Surrogate-model predictions

Within estimated r²SCAN+rVV10, Pm-3m FeRh(100) on Pnma LaAsTe(101) (remark: this method failed a lab check: work of separation) is found to have a work per unit area to separate the interface into two free surfaces of 2 J m⁻².